Note: every value here is a machine-learned estimate of the named method's result; none was calculated or measured. Some random noise has been added.

Estimated r²SCAN puts the bulk-to-interface transfer energy (dopant energy at the best interface site minus that in the semiconductor) for the scandium monogermanide (CrB type)/germanium(111) interface with the B_i defect (remark: an idealized interface) at -3.2 eV.
For reference, the estimated r²SCAN energy of segregation (dopant at the optimal interface site minus dopant in the semiconductor) for gallium substituting for Si placed at the NiGa (CsCl type)-on-SiGe(001) interface (remark: an idealized interface) is -0.5 eV.
Note on substitutional tin on the Si site at the interface of SiGe(001) with an overlayer of Sc3Si5 (remark: an idealized interface): segregation energy (final minus initial energy as the dopant leaves the semiconductor interior for the best interface site) with estimated r²SCAN is about -0.15 eV.
Modelling zirconium at an interstitial site at the Rh2Si/silicon(111) interface (remark: an idealized interface) with estimated r²SCAN, one finds that the interfacial dopant segregation energy is -3.4 eV.
Note that the estimated r²SCAN interfacial segregation energy for antimony occupying one Si site in the interfacial region of ZrGa (relaxed from COD 1522708)/silicon(110) (remark: an idealized interface) is -1.1 eV.
Note that the estimated r²SCAN dopant segregation energy (positive if the dopant prefers the semiconductor interior to every interface site) for one boron atom in place of a host Si atom at the boundary between silicon(001) and a film of amorphous alumina (remark: an idealized interface; a learned potential made the glass) is -0.18 eV.
Going by estimated r²SCAN, the segregation energy (dopant energy at the best interface site minus that inside the semiconductor) for interstitial zinc at the interface of amorphous Hf0.7Al0.3O1.59N0.18 on SiGe(001) (remark: an idealized interface; a learned potential made the glass) should be -2.5 eV.
For reference, the estimated r²SCAN interfacial segregation energy (energy at the preferred interface site, taking the semiconductor interior as zero) for carbon on the Si sublattice at the interface of silicon(001) with an overlayer of amorphous La0.8Si0.2O1.6 (remark: an idealized interface; a learned potential made the glass) is about -0.8 eV.
With estimated r²SCAN, the energy of segregation (dopant at the optimal interface site minus dopant in the semiconductor) for the F_i defect at an interface site in the NbGa3/SiGe(001) stack (remark: an idealized interface) is -1.4 eV.
In this work, the solute segregation energy (energy with the dopant at its preferred interface site less that with it in the semiconductor) for the palladium interstitial at an interface site in the molybdenum disilicide (MoSi2 type)/germanium(110) stack (remark: an idealized interface) at the estimated r²SCAN level is about -1.26 eV.
For reference, the estimated r²SCAN segregation energy (negative when the best interface site is more stable than a site inside the semiconductor) for interstitial carbon at the junction of C49-TiSi2 and germanium(111) (remark: an idealized interface) is about -3.37 eV.
Within estimated r²SCAN, the bulk-to-interface transfer energy (dopant energy at the best interface site minus that in the semiconductor) for the arsenic-on-Si substitution at the buried interface of Y5Ge3-covered silicon(001) (remark: an idealized interface) comes to about -1.27 eV.
The short answer is that the estimated r²SCAN interfacial segregation energy (energy at the preferred interface site, taking the semiconductor interior as zero) for a single iron interstitial where gold (fcc) meets germanium(001) (remark: an idealized interface) is about -1.4 eV.
